# Learned estimates of DFT results for real and hypothetical materials (not calculations)

Calculations on Ca3EuMn2O8 (space group P4mm) with ML-HSE06 yield an estimated E_g of 0.0 eV.

Calculations on C12H9Br3N2Zn (space group P-1) with ML-HSE06 yield an estimated E_g of 3.1 eV.

With ML-HSE06+D3, we obtain for Cu2ZnSiTe2S2 (space group C2) an estimated E_g of 1.8 eV.

With ML-HSE06, we obtain for Ba5SnS6 (space group C2/m) an estimated E_g of 2.7 eV.

With ML-HSE06, we obtain for Sr2Bi2O5 (space group Cmce) an estimated E_g of 3.2 eV.

Calculations on TaO(BO3) (space group Imma) with ML-DD-RSH-CAM with spin-orbit coupling yield an estimated E_g of 5.9 eV.

Calculations on CsRb2Sc(PO4)2 (space group P-3m1) with ML-HSE06 yield an estimated E_g of 6.1 eV.

With ML-HSE06, we obtain for KSnAs (space group P63mc) an estimated E_g of 0.9 eV.

Calculations on La5PtSe4 (space group I4/mmm) with ML-HSE06 yield an estimated E_g of 0.0 eV.

With ML-HSE06, we obtain for Fe2La4O9 (space group P-3c1) an estimated E_g of 4.0 eV.

Calculations on MnMo2Se2S4 (space group Pc) with ML-HSE06 yield an estimated E_g of 0.6 eV.

With ML-HSE06, we obtain for Gd2Si3O9 (space group P63/mcm) an estimated E_g of 6.3 eV.